# Learned estimates of DFT results for real and hypothetical materials (not first-principles results)

We ran ML-DFT-r2SCAN on LaMnZn2 (R-3m) and found that its intraband plasma frequency is 3.12 eV.

When Sr₃Ca₂MgSi₂GeO₁₂ (P2₁/c) is calculated with ML-r²SCAN+rVV10, the average electron effective mass is 0.48 m₀.

When Y₆Ca₂SbS₃ (R3) is calculated with ML-r²SCAN+rVV10, the intraband plasma frequency is 1.49 eV.

When Be replacing B in γ-LiBO₂ (under the most favorable growth conditions for the defect) is calculated with ML-r²SCAN with HSE06 band edges (remark: further charges may be stable), the defect formation energy E^f for a mid-gap Fermi level is -1.09 eV.